These calculated values have been blurred a little, so none is exact

According to approximate HSE06, Zn substituting for Ga paired with Cu on the Ga sublattice at nearest-neighbour distance in zinc-blende GaAs has a binding energy (positive if they attract) (Cu_Ga(-2) + Zn_Ga(-1) → Cu_Ga–Zn_Ga(-3)) of -0.44 eV.

At the approximate HSE06 level, a C atom occupying a Si site next to a P_Si substitution in 4H-SiC [P63mc] shows a binding energy of the neutral pair of 0.18 eV.

At the approximate HSE06 level, the Cd_Ga-S_N complex in wurtzite GaN shows a binding energy (positive if they attract) (Fermi level at mid-gap) of 0.28 eV.